Estimates, from a fitted model

# ML-estimated modulus of compression [GPa]; ML-estimated Debye temperature [K]; ML-estimated formation enthalpy [eV/atom]; ML-estimated modulus of rigidity [GPa]
Ni0.9Fe0.1O | 190 590 -1.3 90
Mg0.25Si1.75O3 | 120 640 -3.0 52
HoNb0.92Ta0.08O4 | 180 430 -3.5 68
HfSr2BaN2O10 | 68 350 -2.3 35
Rb2CaC2O6 | 45 340 -2.2 23
Ir2Sc2O7 | 220 450 -2.3 80
Ga4GeC4 (space group P6_3mc, hexagonal) | 130 520 0.17 90
NiYAsO | 110 310 -2.0 46